Learned estimates of DFT results for real and hypothetical materials

Q: What does ML-r2SCAN with HSE06's shift give for Hf0.32Zr0.26Ta0.24Al0.18O2.03 glass (remark: a learned potential made the glass; this method failed a lab check)?
A: The predicted optical gap E_opt from Tauc extrapolation is 4.97 eV.

Task: estimate the ML-r2SCAN with HSE06's shift result for amorphous Si73Al27 oxynitride with 18% N (remark: a learned potential made the glass; this method failed a lab check).
Answer: predicted optical gap E_opt from Tauc extrapolation 5.92 eV

Q: What does ML-r2SCAN with HSE06's shift give for amorphous As58B42 oxide (remark: a learned potential made the glass; this method failed a lab check)?
A: The predicted optical gap E_opt from Tauc extrapolation is 5.17 eV.

Task: estimate the ML-r2SCAN with HSE06's shift result for amorphous Ni67Hf24Ba9 oxide (remark: a learned potential made the glass; this method failed a lab check).
Answer: predicted optical gap E_opt from Tauc extrapolation 4.32 eV

Q: What does ML-r2SCAN with HSE06's shift give for Nb0.52Ga0.44Si0.04O2.04 glass (remark: a learned potential made the glass; this method failed a lab check)?
A: The predicted optical gap E_opt from Tauc extrapolation is 4.41 eV.

Task: estimate the ML-r2SCAN with HSE06's shift result for Lu0.89Se0.11 glass (remark: a learned potential made the glass; this method failed a lab check).
Answer: predicted optical gap E_opt from Tauc extrapolation 2.44 eV

Q: What does ML-r2SCAN with HSE06's shift give for amorphous Si46Mg39B8Ca7 oxynitride with 23% N (remark: a learned potential made the glass; this method failed a lab check)?
A: The predicted optical gap E_opt from Tauc extrapolation is 5.31 eV.

Q: What does ML-r2SCAN with HSE06's shift give for silicon strontium barium oxynitride glass (Si0.44Sr0.38Ba0.18O0.604N0.557) (remark: a learned potential made the glass; this method failed a lab check)?
A: The predicted optical gap E_opt from Tauc extrapolation is 3.46 eV.